Within ML-r2SCAN+rVV10, Cu2MnTe6 in P-31m, #162 is found to have an interband imaginary permittivity ε″ at 5 eV of 5.1.